ML-r2SCAN+rVV10 gives PtN₂S₂ (space group C2/m) an electron effective mass of 0.89 m₀.

ML-r2SCAN+rVV10 gives C₂₄H₂₀RbCl₄As (space group I4̄) an electron effective mass of 4.2 m₀.